Estimates, from a fitted model

Columns: ML-estimated shear modulus μ [GPa]; ML-estimated thermal conductivity λ [W m⁻¹ K⁻¹]; ML-estimated volume per atom [Å³]; ML-estimated Young's modulus [GPa]
ZrC2: 115, 33, 11.4, 277
Si0.9Sn0.1: 55, 22, 21, 132
hexagonal Ti4AlGe3 [P63/mmc]: 81, 7.3, 16.1, 203
InB2: 72, 66, 11.4, 174
HfMoCo: 64, 15, 15.7, 180
Li3YCd3SF10: 26.4, 1.3, 13.5, 68
TaBW: 194, 41, 12.6, 477
SrLa2Al2O7: 98, 3.9, 12.1, 237